ML-r2SCAN+U shifted to the HSE06 gap predicts that monoclinic HgZnNi2F8 (space group C2/m) has an onset of direct absorption at 1 per μm of 4.92 eV.
ML-r2SCAN shifted to the HSE06 gap predicts that BiTeO(PO4) (space group P21/c) has an onset of direct absorption at 1 per μm of 4.73 eV.
ML-r2SCAN+rVV10 shifted to the HSE06 gap gives tetragonal Rb2BaSnTe4 (space group I-42m) an onset of direct absorption at 1 per μm of 2.25 eV.
ML-r2SCAN+rVV10 shifted to the HSE06 gap predicts that monoclinic KNa2TlCl4 (space group P2/m) has an onset of direct absorption at 1 per μm of 4.90 eV.
ML-r2SCAN shifted to the HSE06 gap predicts that triclinic NdYAmRuO6 (space group P1) has an onset of direct absorption at 1 per μm of 1.74 eV.
ML-r2SCAN shifted to the HSE06 gap gives monoclinic TlNbO4 (space group P2/c) an onset of direct absorption at 1 per μm of 3.86 eV.
ML-r2SCAN+rVV10 shifted to the HSE06 gap gives orthorhombic Bi2CuAlSe5 (space group Cmc21) an onset of direct absorption at 1 per μm of 1.58 eV.
ML-r2SCAN+U shifted to the HSE06 gap gives triclinic SrV(BO3)2 (space group P-1) an onset of direct absorption at 1 per μm of 3.04 eV.
ML-r2SCAN shifted to the HSE06 gap gives monoclinic Ac2O2(MoO4) (space group C2/c) an onset of direct absorption at 1 per μm of 4.33 eV.
ML-r2SCAN+rVV10 shifted to the HSE06 gap predicts that monoclinic RbBaVS4 (space group P21/m) has an onset of direct absorption at 1 per μm of 2.65 eV.
ML-r2SCAN+rVV10 shifted to the HSE06 gap predicts that orthorhombic CsNaLiCl3 (space group Cmcm) has an onset of direct absorption at 1 per μm of 6.73 eV.
ML-r2SCAN+rVV10 shifted to the HSE06 gap gives Ba2ZnSe3 (space group Pnma) an onset of direct absorption at 1 per μm of 2.87 eV.